Learned estimates of DFT results:

strontium indium nitride Sr3In2N4 [No. 52] / ML-r2SCAN / electron effective mass 0.206 m₀